Estimates for ideal, clean interfaces

ML-estimated r²SCAN+rVV10 predicts that cubic BaMoO3(100) on an orthorhombic Zn2SnO4(100) [spinel (110)] substrate (remark: this method failed a lab check: work of separation) has a W_sep of 1.81 J m-2. ML-estimated r²SCAN+rVV10 predicts that cubic YPd3(111) on an orthorhombic Zr3AlN(001) substrate has a W_sep of 3.15 J m-2. ML-estimated r²SCAN+rVV10 predicts that orthorhombic InS(010) on a trigonal CaMg2Sb2(0001) substrate has a W_sep of 0.9 J m-2. ML-estimated r²SCAN+rVV10 gives Pm-3m PrB6(111) on Cmcm ScGe(001) a W_sep of 1.68 J m-2. ML-estimated r²SCAN+rVV10 predicts that Cmcm YGe3(001) on Fm-3m NiSi2(110) has a W_sep of 1.56 J m-2. ML-estimated r²SCAN+rVV10 predicts that hexagonal TaSi2(0001) on a cubic Co2MnSi(111) substrate has a W_sep of 4.54 J m-2. ML-estimated r²SCAN+rVV10 gives Pm-3m ThTe(110) on P4/mmm Ba2Nb5O9(001) a W_sep of 1.65 J m-2. ML-estimated r²SCAN+rVV10 gives tetragonal Ta4N5(100) on an orthorhombic BaPd(010) substrate a W_sep of 1.7 J m-2. ML-estimated r²SCAN+rVV10 gives the Sr(001)/polar orthorhombic hafnia-structured HfO2(210) interface (remark: this method failed a lab check: a work of adhesion's change between two substrates) a W_sep of 1.39 J m-2. ML-estimated r²SCAN+rVV10 gives P63/mmc Co(10-10) on I4/mmm WSi2(101) a W_sep of 4.12 J m-2. ML-estimated r²SCAN+rVV10 gives tetragonal CaGeN2(110) on a tetragonal Bi2O2Te(101) substrate a W_sep of 0.84 J m-2. ML-estimated r²SCAN+rVV10 gives cubic Cu15Si4(100) on a cubic RbCaF3(100) substrate (remark: this method failed a lab check: work of separation) a W_sep of 0.63 J m-2. ML-estimated r²SCAN+rVV10 gives tetragonal IrO2(110) on a tetragonal Rb2CaH4(001) substrate (remark: this method failed a lab check: work of separation) a W_sep of 0.66 J m-2. ML-estimated r²SCAN+rVV10 predicts that cubic Au(110) on a hexagonal Cr2AlC(10-10) substrate has a W_sep of 2.17 J m-2. ML-estimated r²SCAN+rVV10 predicts that cubic Cu(100) on a cubic Ag(111) substrate has a W_sep of 2.81 J m-2. ML-estimated r²SCAN+rVV10 predicts that cubic CoSi2(110) on a cubic AlP(100) substrate (remark: this method failed a lab check: work of separation) has a W_sep of 2.2 J m-2. ML-estimated r²SCAN+rVV10 predicts that Sn(100) on ZnO(11−20) (wurtzite structure) (remark: this method failed a lab check: a work of adhesion's change between two substrates) has a W_sep of 0.88 J m-2. ML-estimated r²SCAN+rVV10 gives cubic MgO(100) on a cubic ZnTe(100) substrate a W_sep of 0.59 J m-2. ML-estimated r²SCAN+rVV10 gives tetragonal TiAlN2(001) [rock salt (100)] on a trigonal CaSb2O6(10-11) substrate (remark: this method failed a lab check: work of separation) a W_sep of 2.76 J m-2. ML-estimated r²SCAN+rVV10 gives tetragonal TiAlN2(001) [rock salt (100)] on a cubic Ag(110) substrate a W_sep of 1.82 J m-2. ML-estimated r²SCAN+rVV10 predicts that orthorhombic GeS(100) on a cubic MnS(100) substrate has a W_sep of 0.49 J m-2. ML-estimated r²SCAN+rVV10 gives orthorhombic SrSn(010) on a tetragonal MnIr(110) substrate a W_sep of 1.94 J m-2. ML-estimated r²SCAN+rVV10 predicts that cubic SiGe(110) on a monoclinic Ta2O5(110) substrate has a W_sep of 0.87 J m-2. ML-estimated r²SCAN+rVV10 gives orthorhombic Hf3AlN(010) on a cubic Cu3NbS4(110) substrate (remark: this method failed a lab check: work of separation) a W_sep of 3.09 J m-2. ML-estimated r²SCAN+rVV10 predicts that Cmce CoGe2(201) on R-3m Bi2Te3(0001) (remark: this method failed a lab check: work of separation) has a W_sep of 0.65 J m-2. ML-estimated r²SCAN+rVV10 predicts that Pm-3m LaZn(110) on P6/mmm NbB2(10-11) has a W_sep of 2.59 J m-2. ML-estimated r²SCAN+rVV10 predicts that tetragonal TiAl3(112) on a hexagonal Nb2AlC(0001) substrate has a W_sep of 4.21 J m-2. ML-estimated r²SCAN+rVV10 gives hexagonal ThIr5(0001) on an orthorhombic Cu3Al(100) substrate a W_sep of 4.6 J m-2. ML-estimated r²SCAN+rVV10 gives tetragonal RuO2(100) on a cubic CaF2(110) substrate (remark: this method failed a lab check: work of separation) a W_sep of 0.73 J m-2. ML-estimated r²SCAN+rVV10 gives orthorhombic InSbS3(001) on a cubic KI(110) substrate a W_sep of 0.26 J m-2. ML-estimated r²SCAN+rVV10 predicts that R-3m NaTlO2(10-14) on P42/mmc PtS(101) has a W_sep of 1.09 J m-2. ML-estimated r²SCAN+rVV10 gives cubic NiAl(110) on an orthorhombic Mo2C(010) substrate a W_sep of 3.76 J m-2.